1. Sr4Cd2SiC3O14 (No. 3): ML-DFT (r2SCAN) m_e* 0.61 m_0
2. Ge16H16CdO10S (No. 4): ML-r²SCAN+rVV10 m_e* 1.54 m_0
3. RaGe(BO3)2 (P321): ML-HSE06 with spin-orbit coupling where it matters, over all directions m_e* 0.55 m_0
4. K2HfH2Cl4 (C2/m): ML-r²SCAN+rVV10 m_e* 1.81 m_0
5. Cd(SH)Br (No. 147): ML-r²SCAN+rVV10 m_e* 0.31 m_0
6. Tl4Sb2O5 (No. 8): ML-r²SCAN+rVV10 m_e* 0.54 m_0
7. GePt2O8 (No. 1): ML-r²SCAN+rVV10 m_e* 4.3 m_0
8. Mg2ZrV2O6 (No. 62): ML-r²SCAN+U m_e* 2.57 m_0
9. Ba2DyCoNiTeO9 (No. 2): ML-r²SCAN+U m_e* 13.4 m_0
10. NdInTi2O7 (No. 14): ML-DFT (r2SCAN) m_e* 3.1 m_0
11. CsBI4 (No. 216): ML-r²SCAN+rVV10 m_e* 1.02 m_0
12. N12H14O4Zn (No. 9): ML-r²SCAN+rVV10 m_e* 9.5 m_0
13. Cs2SnW3O12 (No. 166): ML-DFT (r2SCAN) m_e* 1.49 m_0
14. ordered Sn0.5Ge0.5F2 (No. 64): ML-r²SCAN+rVV10 m_e* 0.94 m_0
15. ZnAs2O4 (P42/mbc), carriers: electrons: ML-HSE06 with spin-orbit coupling where it matters, over all directions m_e* 0.98 m_0
16. GdCl3·6H2O (P2/c): ML-HSE06 with spin-orbit coupling where it matters, over all directions m_e* 19.2 m_0
17. Sr2InCuGeTe8 (No. 82): ML-r²SCAN+rVV10 m_e* 0.56 m_0
18. BaAl2(P2S7)2 (P-1): ML-DFT (r2SCAN) m_e* 2.36 m_0
19. Na2SbAsSe4 (No. 5): ML-r²SCAN+rVV10 m_e* 0.32 m_0
20. Cs6AgCl5 (No. 12): ML-r²SCAN+rVV10 m_e* 1.43 m_0
21. C16H15Br3O2 (P-1): ML-r²SCAN+rVV10 m_e* 6.6 m_0
22. Ni2O(O2) (No. 166): ML-r²SCAN+U m_e* 1.15 m_0
23. Rb2In2Sb2O (C2/m): ML-r²SCAN+rVV10 m_e* 0.254 m_0
24. MnCdCrO6 (No. 7): ML-r²SCAN+U m_e* 3.2 m_0
25. NaBaSnTaO6 (No. 129): ML-DFT (r2SCAN) m_e* 0.72 m_0
26. RbFr2FeV2O8 (No. 5): ML-r²SCAN+U m_e* 11.5 m_0
27. RbYHf2O6 (No. 12): ML-DFT (r2SCAN) m_e* 0.78 m_0
28. HgGe(VO4)2 (C2/m): ML-DFT (r2SCAN) m_e* 2.42 m_0
29. Ra2HfZrN4 (No. 1): ML-DFT (r2SCAN) m_e* 0.51 m_0
30. SrYO(BO3) (No. 38): ML-DFT (r2SCAN) m_e* 0.62 m_0
31. V2Zn4Ag2RuO12 (No. 14): ML-DFT (r2SCAN) m_e* 11.5 m_0
32. Sr5Nd8Mn4O21 (No. 26): ML-r²SCAN+U m_e* 0.92 m_0